Surrogate-model predictions

formula & space group & case & method & result \\
\hline
wurtzite GaN & - & F on the N site paired with an extra, interstitial Mn atom & ML-predicted HSE06 & energy lowering upon pairing, F_N(+2) + Mn_i(+1) → F_N–Mn_i(+3) -0.93 eV \\
silicon & - & Zn on Si's site next to interstitial K & ML-predicted HSE06 & binding energy of the pair in charge state +1 0.51 eV \\
zinc-blende BAs & - & nearest-neighbor pair of an extra, interstitial Cu atom and As substituting for B & ML-HSE06 & energy lowering upon pairing, As_B(0) + Cu_i(+1) → As_B–Cu_i(+1) 0.71 eV \\
β-Ga2O3 & - & Na at a site normally held by Ga as a nearest neighbour of the H_i defect & ML-predicted HSE06 & binding energy associated with Na_Ga(+1) + H_i(+1) → Na_Ga–H_i(+2) 0.5 eV \\
quartz-type GeO2 & - & F-on-O substitution paired with substitutional W on the Ge site at nearest-neighbour distance & ML-estimated HSE06 & neutral complex dissociation energy 1.51 eV \\
4H-SiC & - & nearest-neighbor pair of a N interstitial and O substituting for Si & ML-estimated HSE06 & binding energy associated with O_Si(+1) + N_i(+1) → O_Si–N_i(+2) 2.03 eV \\
wurtzite AlN & - & complex of an extra, interstitial Li atom and an extra, interstitial N atom & surrogate HSE06 & binding energy (positive if they attract) (Li_i(+1) + N_i(+1) → Li_i–N_i(+2)) -0.46 eV \\
corundum (Al2O3) & - & B on Al's site next to Sn on Al's site & ML-estimated HSE06 & fixed-charge binding energy (q = -1) 1 eV \\
anatase TiO2 & - & H at an interstitial site and the Na_i defect on neighbouring sites & surrogate HSE06 & reaction energy gain for H_i(+1) + Na_i(+1) → H_i–Na_i(+2) -0.03 eV \\
B4 ZnO & - & B occupying one Zn site paired with Hf on the Zn sublattice at nearest-neighbour distance & surrogate HSE06 & binding energy, neutral complex from neutral partners -0.59 eV \\
crystalline InGaZnO4, with Ga and Zn ordered in rows & - & complex of an oxygen atom occupying an indium site and a Cr_i interstitial & estimated HSE06 & binding energy of the -1 complex 2.63 eV \\
Hf0.5Zr0.5O2 in hafnia's polar orthorhombic form, with Hf and Zr in alternate (001) planes & - & one W atom in place of a host Hf atom paired with C at a site normally held by Zr at nearest-neighbour distance & estimated HSE06 & binding energy evaluated at mid-gap 1.09 eV \\
zinc-blende GaAs & F-43m & In on Ga's site next to interstitial F & ML-HSE06 & binding energy (attraction positive) for In_Ga(0) + F_i(+1) → In_Ga–F_i(+1) -0.07 eV \\
2H-MoS2 & P63/mmc & Sn at a site normally held by Mo paired with one N atom in place of a host S atom at nearest-neighbour distance & surrogate HSE06 & charge-neutral pair binding energy 0.24 eV \\
monoclinic HfO2 & P21/c & nearest-neighbour configuration of the Hf monovacancy and the Se-on-O substitution & surrogate HSE06 & binding energy of the complex formed via Se_O(+4) + v_Hf(0) → Se_O–v_Hf(+4) 7.69 eV \\
cubic In2O3 & - & S on O's site next to interstitial Li & ML-estimated HSE06 & binding energy at E_F = the conduction band's bottom 0.06 eV \\
zircon, ZrSiO4 & - & nearest-neighbor pair of phosphorus replacing a silicon atom and gallium replacing a zirconium atom & ML-predicted HSE06 & reaction energy gain for Ga_Zr(-1) + P_Si(+1) → Ga_Zr–P_Si(0) 0.56 eV \\
monoclinic ZrO2 & - & complex of Cd on the Zr site and W in place of one Zr atom & ML-predicted HSE06 & association energy for Cd_Zr(-2) + W_Zr(0) → Cd_Zr–W_Zr(-2) 0.18 eV \\
rutile SnO2 & - & Ca on Sn's site next to K on Sn's site & estimated HSE06 & binding energy for Ca_Sn(0) + K_Sn(-1) → Ca_Sn–K_Sn(-1) 2.17 eV \\
low quartz (SiO2) & - & Ge incorporated on the Si sublattice adjacent to an interstitial vanadium atom & ML-predicted hybrid DFT (HSE06) & pairing energy for neutral pair from neutral constituents (> 0 is attractive) 1.18 eV \\
diamond & - & interstitial N as a nearest neighbour of a single C vacancy & estimated HSE06 & binding energy (positive if they attract) (v_C(-1) + N_i(-1) → v_C–N_i(-2)) 4.83 eV \\
litharge-type SnO & - & S on O's site next to interstitial Na & surrogate HSE06 & binding energy at E_F = the valence band's top 0.1 eV \\